Approximate values: calculated results with some random noise added.

If you need the activation energy of diffusion for migration of the Ta_Ti–V_Ti pair in hcp Ti (No. 194), approximate r²SCAN gives 2.99 eV.
Based on approximate r²SCAN, the E_mig for 3D diffusion for vacancy-mediated vanadium diffusion on the Mo sublattice in Mo is estimated at 1.34 eV.
Entry for the indium phosphide–In0.5Al0.3125Ga0.1875As heterointerface, coherently strained to (001)-oriented InP: approximate HSE06 + SOC conduction-band offset (second layer minus the first layer) = -0.03 eV.
The approximate r²SCAN result for the E_mig for 3D diffusion of migration of the Ni_Mg–V_Mg pair in MgO (q = -2, unpaired electrons: 2) is 2.13 eV.
The approximate r²SCAN functional places the segregation energy from bulk Ge for N in place of Ge or Si at the interface of Ge on Si0.25Ge0.75(001) (1.59×10¹⁴ per cm²) (remark: another sort of site lies lower; the alloy is an ordered stand-in) at about -0.20 eV.
